ML estimates (not first-principles results)

Within ML-DFT-HSE06, CeHf3O8 (P1) is found to have a predicted smallest direct band-gap energy E_g,dir of 3.6 eV. Within ML-DFT-HSE06, monoclinic USr2Al3Te6 (C2/m) is found to have a predicted smallest direct band-gap energy E_g,dir of 1.1 eV. orthorhombic Sn3Mg4Br14 (Pnc2) was studied in ML-DFT-HSE06, where its predicted smallest direct band-gap energy E_g,dir equals 3.3 eV. monoclinic ScSrS3 (C2/m) was studied in ML-r2SCAN+rVV10, where its predicted smallest direct band-gap energy E_g,dir equals 2.0 eV. monoclinic Al6MgSi4C9 (C2/c) was studied in ML-HSEsol, where its predicted smallest direct band-gap energy E_g,dir equals 2.5 eV. Li3ScV2F10 (C2/c) was studied in ML-r2SCAN+U, where its predicted smallest direct band-gap energy E_g,dir equals 2.6 eV. Within ML-DFT-r2SCAN, monoclinic Pb2K2Ge2O7 (C2/m) is found to have a predicted smallest direct band-gap energy E_g,dir of 3.5 eV. monoclinic VPd2O4F (P2_1) was studied in ML-r2SCAN+rVV10, where its predicted smallest direct band-gap energy E_g,dir equals 0.5 eV. Within ML-GW (G₀W₀@r2SCAN), cubic MoCs2S4 (P23) is found to have a predicted smallest direct band-gap energy E_g,dir of 3.4 eV. Within ML-r2SCAN+rVV10, monoclinic ordered NaMo1.75W0.25P3O12 (Pc) is found to have a predicted smallest direct band-gap energy E_g,dir of 0.7 eV. Within ML-DFT (LDA), hexagonal ZrSrSi3O9 (P-6c2) is found to have a predicted smallest direct band-gap energy E_g,dir of 4.9 eV. orthorhombic ZnLaB3O7 (Cmme) was studied in ML-DFT-HSE06, where its predicted smallest direct band-gap energy E_g,dir equals 6.1 eV.